All results below come from a machine-learned surrogate that estimates what the named method would give; none is a calculation or measurement. Some random noise has been added.

The binding energy (cost of moving the two defects far apart, all species neutral) obtained with ML-estimated HSE06 for S at an interstitial site paired with a single Br atom replacing O at nearest-neighbour distance in Hf0.5Zr0.5O2 in hafnia's polar orthorhombic form, with Hf and Zr in alternate (001) planes is 2.64 eV.
The entry for the La-on-Ge substitution adjacent to S at an interstitial site in quartz-type GeO2 records the ML-estimated HSE06 neutral-state binding energy as about 3.23 eV.
The table lists the ML-estimated HSE06 pairing energy (isolated neutral defects minus neutral pair, positive if bound) for the 1NN complex of P occupying one O site with Ta at an interstitial site in SnO as 1.3 eV.
The ML-estimated HSE06 prediction for the defect-defect binding energy of the nearest-neighbour configuration of the Ni_i defect and an extra S atom between lattice sites in BeO (remark: all defects neutral) is about 6.1 eV.
Turning to β-Ga2O3 with the Mo_i defect sitting right next to N occupying one O site (remark: all defects neutral), the ML-estimated HSE06 defect-defect binding energy amounts to about 3.7 eV.
The pairwise binding energy obtained with ML-estimated HSE06 for a defect pair in GaSb (F-43m) with substitutional B on the Ga site next to a single Te atom replacing Sb (remark: all defects neutral) is 0.23 eV.
The ML-estimated HSE06 defect-pair binding energy (all species neutral, positive for attraction) for an interstitial S atom next to one Be atom in place of a host Si atom in 4H-SiC is about 3.9 eV.
For the first-neighbour pair formed by F at a site normally held by O and the Si-on-Sn substitution in litharge-type SnO, the ML-estimated HSE06 binding energy (separated minus paired, all defects neutral) is 0.3 eV.
For Te on the Se sublattice with one P atom in place of a host Mo atom as its nearest neighbour in monolayer MoSe2 (remark: all defects neutral), the ML-estimated HSE06 defect-defect binding energy is about 0.66 eV.
